Machine-learning estimates, not calculations

crystal  theory  remark  interfacial work of separation [J m-2]
R-3m Bi(01-15) on Fm-3m TiC(100)  estimated r2SCAN+rVV10  -  0.9
orthorhombic Cr₃C₂(001)/cubic BaMoO₃(100) interface  estimated r2SCAN+rVV10  -  3.9
cubic ScPt₃(110)/fluorite-type PtIn₂(110) interface  estimated r2SCAN+rVV10  -  3.2
413 MAX phase AlTi₄N₃(0001)/c-BN(111)B interface  estimated r2SCAN+rVV10  this method failed a lab check: work of separation  3.8
P63/mmc Pt2B(0001) on Fm-3m Pb(100)  estimated r2SCAN+rVV10  -  2.5
orthorhombic TiSi(001)/orthorhombic ZrSi(001) interface  estimated r2SCAN+rVV10  -  2.6
cubic ZrMo₂(111)/orthorhombic Al₄CO₄(110) interface  estimated r2SCAN+rVV10  this method failed a lab check: work of separation  2.2
antifluorite Rh₂P(111)/orthorhombic BaZnOS(001) interface  estimated r2SCAN+rVV10  this method failed a lab check: work of separation  0.8
Ca(001)/orthorhombic perovskite-type CaZrO₃(001) stack  estimated r2SCAN+rVV10  this method failed a lab check: a work of adhesion's change between two substrates  1.1
orthorhombic RuSb₂(110)/rhombohedral KPrS₂(10-14) interface  estimated r2SCAN+rVV10  -  0.5
hexagonal C(0001)/fcc Au(110) interface  estimated r2SCAN+rVV10  -  0.5
trigonal Tm₂O₂S(0001)/tetragonal Ca₂ZnN₂(110) interface  estimated r2SCAN+rVV10  -  0.9
hexagonal LaSeF(10-12)/orthorhombic V₂MoO₈(010) interface  estimated r2SCAN+rVV10  -  1.6
Fd-3m Bi2Ru2O7(100) on Cmcm Ca3VN3(100)  estimated r2SCAN+rVV10  this method failed a lab check: work of separation  2
Sc(0001)/orthorhombic perovskite-type NaTaO₃(010) stack  estimated r2SCAN+rVV10  this method failed a lab check: a work of adhesion's change between two substrates  1.3
tetragonal V₃B₂(100)/orthorhombic HfSi₂(021) interface  estimated r2SCAN+rVV10  -  4.2
cubic V₃Si(100)/monoclinic Pd₇Se₂(10-1) interface  estimated r2SCAN+rVV10  -  4.2
cubic ZrN(100)/rhombohedral LaCuO₂(11-20) interface  estimated r2SCAN+rVV10  this method failed a lab check: work of separation  1.5
C15 YNi₂(110)/monoclinic TaSe₃(10-2) interface  estimated r2SCAN+rVV10  -  2.2
hexagonal Zn(0001)/C15 ScNi₂(111) interface  estimated r2SCAN+rVV10  -  3
Ni(001) on Al2SiO5(001) (andalusite structure)  estimated r2SCAN+rVV10  this method failed a lab check: a work of adhesion's change between two substrates  1.2
delafossite PtCoO₂(01-12)/fcc Pd(100) interface  estimated r2SCAN+rVV10  -  2.4
fcc Pt(110)/trigonal La₂O₃(0001) interface  estimated r2SCAN+rVV10  this method failed a lab check: work of separation  1.6
TiSi₂(010) (Fddd)/α-Ga(111) interface  estimated r2SCAN+rVV10  -  2.1